Estimates, from a fitted model

Columns: ML-estimated lattice contribution to the thermal conductivity [W/m·K]; ML-estimated Young's modulus [GPa]; ML-estimated formation enthalpy [eV/atom]
Nb<sub>0.85</sub>Co<sub>0.25</sub>Rh<sub>0.75</sub>Sb (space group F-43m), 3.61, 160, -0.50
V<sub>5</sub>Al<sub>2.2</sub>B<sub>0.8</sub>, 17.1, 240, -0.35
Sn2SeO, 1.75, 49, -0.90
Al<sub>2</sub>Sr<sub>10</sub>As<sub>9</sub>, 1.28, 61, -1.22
Te2Ir3O10, 13.4, 180, -0.96
Ta0.81Co0.85SbRh0.15, 2.62, 190, -0.35
Cr<sub>0.3</sub>Mn<sub>0.7</sub>P, 11.8, 260, -0.55
Sr6Si2Ag4Se11S, 0.53, 58, -1.36
Sr<sub>5</sub>Tb<sub>2</sub>Sb<sub>6</sub>, 1.22, 63, -1.18
Nb<sub>0.86</sub>CoSb<sub>0.98</sub>Sn<sub>0.02</sub>, 4.29, 190, -0.34
RbNi2S2, 2.92, 52, -0.74
Fe<sub>3</sub>Au (space group Pnma), 4.48, 130, 0.08
ZrCo<sub>0.97</sub>Ir<sub>0.03</sub>Sb, 12.8, 200, -0.80
KAgS (space group P4/nmm), 1.13, 43, -0.78
As7K2Na, 0.71, 24, -0.36
FeSnAs, 3.39, 140, -0.13
GaSb2S (space group Im-3), 2.54, 55, -0.37
YbZn<sub>2</sub>Bi<sub>2</sub>, 2.15, 50, -0.41
Eu<sub>3</sub>BiP, 1.25, 62, -1.27
Ir<sub>0.6432</sub>Ag<sub>0.0268</sub>Te<sub>2</sub>, 3.54, 110, -0.31
Cu<sub>0.01</sub>Bi<sub>1.92</sub>In<sub>0.08</sub>Se<sub>3</sub>, 0.60, 45, -0.32
ReSO, 37.1, 240, -1.00
CrGeS3, 6.2, 62, -0.69
NbAlPt2, 2.77, 150, -0.80